Estimates, from a fitted model

ML-estimated enthalpy of formation ΔH_f [eV per atom]:
ThGePtPb2O8 = -1.90
Y2.97Th0.03Fe5O12 = -2.60
UCrO6 = -2.44
uranium dialuminide (UAl2) = -0.31
U3Cr2O12 = -2.98
U0.35Ti2.65O6 = -3.33
UWO6 = -2.66
ThSiS4 = -1.56
K4UO5 (I4/m) = -2.53
ThS3 (Pm-3m) = -1.74
Th5Ge3 = -0.77
Ba2Ho4Th3Ge3O20 = -3.38
Np6Sc3InFe3N11 = -1.39
PuMnO4 = -2.80
Mg24Th5 (I-43m) = -0.04
MgAlThO4F = -3.76